Output of a DFT surrogate for materials that may not exist (not first-principles results).

Compound & Symmetry & System & Method & Remark & Result \\
\hline
single-layer GeSe supported on ZrSiTe & - & - & ML-r2SCAN+rVV10 with HSE06 band edges & this method failed a lab check & electron barrier 1.57 eV \\
Au1 Ba1 La1 S2 Se1 & Cmcm & N substituting for Se & ML-DD-RSH-CAM & further charges may be stable & transition level above valence band (0/-1) 0.79 eV \\